Every entry in this file is a machine-learned estimate of what the listed functional would return, not a calculated or measured result. Some random noise has been added.

For one germanium atom in place of a host Si atom in the interfacial region of ZrW2/Si(100) (remark: an idealized interface), surrogate DFT-r2SCAN gives the segregation energy as about -0.19 eV.
For the segregation energy (energy change on moving the dopant from inside the semiconductor to its most stable interface site) for one gold atom in an interstitial position at the TaSi2 (CrSi2 type)/Ge(111) interface (remark: an idealized interface), the surrogate DFT-r2SCAN value is about -1.8 eV.
Checked the surrogate DFT-r2SCAN interfacial dopant segregation energy for tellurium at a site normally held by Si at the interface of Hf5Si3 on Si(111) (remark: an idealized interface) and got -1.6 eV.
For indium on the Si sublattice at the interface between V5Si3 and SiGe(100) (remark: an idealized interface), the surrogate DFT-r2SCAN dopant segregation energy (best interface site relative to the semiconductor interior, negative if the interface is preferred) is about -0.6 eV.
We consider cobalt at an interstitial site at the interface of Sc0.9Hf0.1O1.55 on Si(100) (remark: an idealized interface; a learned potential made the glass), for which the surrogate DFT-r2SCAN segregation energy (best interface site versus semiconductor bulk, negative values favour pile-up) is about 0.19 eV.
With exchange and correlation described by surrogate DFT-r2SCAN, the segregation energy (negative when the best interface site is more stable than a site inside the semiconductor) for the ErAs/Ge(110) interface with an extra scandium atom between lattice sites (remark: an idealized interface) is about -0.8 eV.
Checked the surrogate DFT-r2SCAN segregation energy (energy change on moving the dopant from inside the semiconductor to its most stable interface site) for indium substituting for Si at the interface between NbRh3 (relaxed from COD 1539040) and Si(100) (remark: an idealized interface) and got about -1.76 eV.
Checked the surrogate DFT-r2SCAN interface segregation energy for the Pt_i defect at an interface site in the Tm (hcp)/SiGe(110) stack (remark: an idealized interface) and got -2.9 eV.
If you need the interface segregation energy (referenced to the dopant inside the semiconductor, negative if the best interface site attracts it) for substitutional selenium on the Ge site placed at the YIr2-on-Ge(110) interface (remark: an idealized interface), surrogate DFT-r2SCAN gives about -2.95 eV.
Within surrogate DFT-r2SCAN, the segregation energy per atom (most stable interface position minus a position inside the semiconductor) for the Al_Si substitutional defect located at the Si(111)/Ir (fcc) boundary (remark: an idealized interface) comes to about -1.6 eV.
For the silver interstitial where Mo3Si (A15) meets Si(110) (remark: an idealized interface), the dopant segregation energy (positive if the dopant prefers the semiconductor interior to every interface site) expected from surrogate DFT-r2SCAN is about -2.2 eV.
Turning to interstitial ruthenium at the interface of Ge(110) with an overlayer of CuAl2 (remark: an idealized interface), the surrogate DFT-r2SCAN solute segregation energy (energy with the dopant at its preferred interface site less that with it in the semiconductor) amounts to -4.3 eV.
Question: For interstitial ruthenium at the interface that Ge(110) forms with Er3Si5 (remark: an idealized interface), what is the segregation energy (dopant energy at the best interface site minus that inside the semiconductor) in surrogate DFT-r2SCAN? Answer: about -3.4 eV.
The predicted dopant segregation energy (best interface site relative to the semiconductor interior, negative if the interface is preferred) for aluminum at an interstitial site at the interface between La and Ge(110) (remark: an idealized interface), using surrogate DFT-r2SCAN, is -3.12 eV.
Property: interfacial segregation energy; system: titanium at an interstitial site at an interface site in the Nb/Si(110) stack (remark: an idealized interface); surrogate DFT-r2SCAN value: -2.0 eV.
The surrogate DFT-r2SCAN segregation energy per dopant atom for the Ti_i defect placed at the Yb3Ge5-on-Si(111) interface (remark: an idealized interface) is -0.8 eV.
